Estimates, from a fitted model

# ML-estimated Debye temperature [kelvin]; ML-estimated ΔH_f [eV/at.]; ML-estimated atomic volume Ω [Å³]; ML-estimated hardness H [gigapascals]; ML-estimated linear thermal expansion coefficient [10⁻⁶ K⁻¹]
Sr2TaNO3 429 -2.8 14.62 8.9 10.6
Ho4Rh7Sb6 270 -0.9 19.42 4.83 12.3
Nb1.19Ru0.81 354 -0.23 16.07 5.8 7.3
PrNbSiC3 517 -0.50 13.41 13.2 7.3
S0.3Te3.7Ir2Cu 161 -0.28 22.7 2.99 10.2
Li3Cu2Cl7 239 -1.4 19.57 1.13 27.2
LuLiGe 327 -0.75 18.97 4.89 14.5
TaSnCo2 (Fm-3m) 326 -0.24 14.40 8.1 10.2
Ca2ZrS4 319 -2.1 24.2 2.52 10.8
Ca3Ta2ZnO9 430 -3.1 12.14 9.1 10.1
VCuBi 212 0.01 18.86 2.87 13.9
Na2VO3 438 -2.3 12.66 4.40 19.0
NiP0.7Si0.3Se3 (C2/m) 197 -0.35 21.3 3.22 13.5
Al0.26Ga0.74P 455 -0.59 20.3 8.5 4.9
PrGa3B2 418 -0.47 15.44 7.1 11.6
EuFeSn 222 -0.43 23.7 3.51 16.6
In6Ir2O 211 -0.47 20.0 4.16 12.8
RbNi2S2 230 -0.74 19.69 2.01 28.4
LaNiSbO 249 -1.9 19.46 4.22 15.4
VB2Ru2 (Cc) 562 -0.49 10.32 14.5 7.4
Ca3Mg3Fe6N8 482 -0.69 12.69 6.7 12.5
Ca2Mn2FeAs2O2 293 -1.6 15.98 4.98 15.5
Pr2Si 235 -0.63 27.9 2.79 11.0
CsPt2S2 128 -0.71 25.4 2.27 24.1
NiS3 (Pm-3n) 368 -0.32 17.04 4.98 14.7
Cd2Si 273 0.02 21.9 3.05 16.2
Tl2HfSb2Se6 162 -0.61 28.1 0.72 15.4
Ta3Si 283 -0.35 16.65 13.3 6.3
Zr1.95Nb0.05AlC 512 -0.77 17.00 5.2 7.5
CuBi2 151 0.05 24.6 1.87 18.1
BaSnAs 198 -0.9 32.6 2.35 15.2
Mg2In0.25Pb0.75 260 -0.18 25.6 2.41 18.9